Q: What does ML-r2SCAN+rVV10 give for RbBi2Br7 in P-1?
A: The conduction-band effective mass is 1.39 mₑ.

Q: What does ML-r2SCAN+rVV10 give for triclinic Tl16H10BrNO4 in P-1?
A: The conduction-band effective mass is 0.41 mₑ.

Q: What does ML-r²SCAN give for trigonal Sc3InO6 in P321?
A: The conduction-band effective mass is 0.81 mₑ.

Q: What does ML-r2SCAN+rVV10 give for orthorhombic RbCeHgSe3 in Cmcm?
A: The conduction-band effective mass is 0.38 mₑ.

Task: estimate the ML-r2SCAN+rVV10 result for MgCaCl4 in C2/m.
Answer: conduction-band effective mass 0.69 mₑ

Q: What does ML-r2SCAN+rVV10 give for triclinic BiNOF6 in P-1?
A: The conduction-band effective mass is 9.8 mₑ.

Task: estimate the ML-r2SCAN+rVV10 result for C12H12BiBr3N2 in P-1.
Answer: conduction-band effective mass 4.3 mₑ

Q: What does ML-r²SCAN give for cubic K8Pa3Ta3MnFeO24 in Im-3m?
A: The conduction-band effective mass is 3.8 mₑ.

Q: What does ML-r²SCAN give for monoclinic CaMg3Si4O12 in P2/c?
A: The conduction-band effective mass is 0.46 mₑ.

Q: What does ML-r2SCAN+rVV10 give for monoclinic Cs2UBr6 in P21/c?
A: The conduction-band effective mass is 18.7 mₑ.

Task: estimate the ML-r2SCAN+rVV10 result for trigonal Cu2B3N3I2 in P321.
Answer: conduction-band effective mass 0.66 mₑ

Task: estimate the ML-r2SCAN+rVV10 result for monoclinic AsS in C2/m.
Answer: conduction-band effective mass 0.35 mₑ

Task: estimate the ML-r2SCAN+rVV10 result for C6H8N4O4 in Cc.
Answer: conduction-band effective mass 5.8 mₑ

Q: What does ML-r²SCAN give for orthorhombic LiTm2PS2 in Cmcm?
A: The conduction-band effective mass is 0.36 mₑ.

Q: What does ML-r²SCAN give for Li2CdB2O5 in C222?
A: The conduction-band effective mass is 0.60 mₑ.

Task: estimate the ML-r²SCAN result for triclinic K5Cu3O4 in P-1.
Answer: conduction-band effective mass 1.05 mₑ

Q: What does ML-r2SCAN+rVV10 give for triclinic Te14H10ClNO3S in P-1?
A: The conduction-band effective mass is 0.78 mₑ.

Q: What does ML-r2SCAN+rVV10 give for C18H11N3O2 in P1?
A: The conduction-band effective mass is 6.3 mₑ.

Task: estimate the ML-r²SCAN result for triclinic CsAcTiGe2O6 in P1.
Answer: conduction-band effective mass 3.5 mₑ

Task: estimate the ML-r²SCAN result for LiMg4Os2H13 in I-43m.
Answer: conduction-band effective mass 0.86 mₑ

Task: estimate the ML-r2SCAN+U result for hexagonal Na2NpCl6 in P63/mmc.
Answer: conduction-band effective mass 19.8 mₑ

Q: What does ML-r²SCAN give for rhombohedral Li2SiB3 in R-3m?
A: The conduction-band effective mass is 0.39 mₑ.

Task: estimate the ML-r2SCAN, without spin-orbit coupling, over all directions result for monoclinic Ho3O3(AsO4) in C2/m.
Answer: conduction-band effective mass 0.53 mₑ

Task: estimate the ML-r²SCAN result for CaSr2TiO5 in P21.
Answer: conduction-band effective mass 2.47 mₑ

Task: estimate the ML-r²SCAN result for Np2CuScS5 in Cmc21.
Answer: conduction-band effective mass 0.81 mₑ

Q: What does ML-r2SCAN+rVV10 give for Cd6SnSe4S4 in P-42m?
A: The conduction-band effective mass is 0.150 mₑ.

Q: What does ML-r2SCAN+U give for monoclinic Sr4CuRe2O12 in C2/m?
A: The conduction-band effective mass is 2.8 mₑ.

Q: What does ML-r²SCAN give for Na4Sn3Te8 in C2/c?
A: The conduction-band effective mass is 0.56 mₑ.

Task: estimate the ML-r²SCAN result for triclinic Ca2Mg2Cd2NiO7 in P-1.
Answer: conduction-band effective mass 0.38 mₑ

Q: What does ML-r2SCAN+rVV10 give for rhombohedral KPb2InCl6 in R3?
A: The conduction-band effective mass is 1.40 mₑ.

Q: What does ML-r2SCAN+rVV10 give for CaAl2O4 in I422?
A: The conduction-band effective mass is 0.45 mₑ.

Q: What does ML-r2SCAN+rVV10 give for H45C15S3Br5O2 in Cc?
A: The conduction-band effective mass is 6.1 mₑ.